ML-r2SCAN predicts that a-Zr0.08Si0.53N0.29H0.1 (mass density 2.392 g cm⁻³) (remark: a learned potential made the glass) has a static dielectric constant ε_0 of 13.5. ML-r2SCAN gives amorphous Hf67La18Y15 oxynitride with 37% N (remark: a learned potential made the glass) a static dielectric constant ε_0 of 23.2. ML-r2SCAN predicts that a-Ga0.13Sb0.25Te0.55Se0.07 (remark: a learned potential made the glass) has a static dielectric constant ε_0 of 33.2. ML-r2SCAN predicts that amorphous Al34Ge28B28Si10 oxide (remark: a learned potential made the glass) has a static dielectric constant ε_0 of 5.79. ML-r2SCAN gives amorphous Si66Zr34 oxide (remark: a learned potential made the glass) a static dielectric constant ε_0 of 7.42. ML-r2SCAN gives a-B0.91Al0.09O1.5 (remark: a learned potential made the glass) a static dielectric constant ε_0 of 3.73. ML-r2SCAN predicts that a-Zn0.56Ga0.23La0.21O1.22 (remark: a learned potential made the glass) has a static dielectric constant ε_0 of 15.5. ML-r2SCAN predicts that a-Ti0.53Nb0.3Sc0.12Zr0.05O2.09 (remark: a learned potential made the glass) has a static dielectric constant ε_0 of 27.3. ML-r2SCAN gives amorphous Al72B19Si9 oxide (remark: a learned potential made the glass) a static dielectric constant ε_0 of 7.12. ML-r2SCAN gives amorphous lanthanum titanium boron oxynitride (Ti/(La+Ti+B) = 0.13, B/(La+Ti+B) = 0.09, N/(N+O) = 0.65) (remark: a learned potential made the glass) a static dielectric constant ε_0 of 28.0. ML-r2SCAN gives a-Ta0.34Sb0.08Te0.06Se0.52 (remark: a learned potential made the glass) a static dielectric constant ε_0 of 19.2. ML-r2SCAN gives amorphous boron silicon aluminum oxynitride (Si/(B+Si+Al) = 0.17, Al/(B+Si+Al) = 0.14, N/(N+O) = 0.17) (remark: a learned potential made the glass) a static dielectric constant ε_0 of 4.26. ML-r2SCAN gives a-Hf0.59La0.23Ba0.18O1.705 (remark: a learned potential made the glass) a static dielectric constant ε_0 of 18.6. ML-r2SCAN predicts that amorphous Si89Al11 oxynitride with 33% N (remark: a learned potential made the glass) has a static dielectric constant ε_0 of 5.68. ML-r2SCAN gives a-Nb0.71Hf0.29O2.355 (remark: a learned potential made the glass) a static dielectric constant ε_0 of 20.8. ML-r2SCAN predicts that a-Zn0.45Ge0.4W0.15O1.7 (remark: a learned potential made the glass) has a static dielectric constant ε_0 of 10.3. ML-r2SCAN predicts that a-Si0.47Ca0.39Zr0.14O1.61 (remark: a learned potential made the glass) has a static dielectric constant ε_0 of 9.7. ML-r2SCAN predicts that amorphous Si63Co29P8 oxide (remark: a learned potential made the glass) has a static dielectric constant ε_0 of 5.13. ML-r2SCAN gives amorphous Sn84Ga8In8 oxide (remark: a learned potential made the glass) a static dielectric constant ε_0 of 14.6. ML-r2SCAN predicts that a-Sn0.43Ga0.41Sr0.16O1.635 (remark: a learned potential made the glass) has a static dielectric constant ε_0 of 13.1. ML-r2SCAN predicts that a-Ta0.6Al0.29Ge0.11O2.155 (remark: a learned potential made the glass) has a static dielectric constant ε_0 of 13.0. ML-r2SCAN gives a-Zn0.61In0.24Sn0.15O1.27 (remark: a learned potential made the glass) a static dielectric constant ε_0 of 14.4. ML-r2SCAN predicts that a-Si0.44Ba0.3Ta0.26O1.83 (remark: a learned potential made the glass) has a static dielectric constant ε_0 of 10.4. ML-r2SCAN predicts that a-W0.68O0.32 (mass density 2.319 g cm⁻³) (remark: a learned potential made the glass) has a static dielectric constant ε_0 of 17.6.